Predictions of a model fitted to DFT for real and hypothetical materials.

With ML-GGA-PBEsol, we obtain for the (213) surface of SrV₅B₂ (I4/mcm, tetragonal) a work function of 3.26 eV.
With ML-r2SCAN meta-GGA, we obtain for the (001) surface of Ag₂PdCs₂ (Immm, orthorhombic) a work function of 1.44 eV.
Calculations on the (0001) surface of NaPd8 (P-3m1) with ML-GGA-PBEsol yield a work function of 3.62 eV.
Calculations on the (01-12) surface of Nb7Pd6 (R-3m) with ML-r2SCAN meta-GGA yield a work function of 4.28 eV.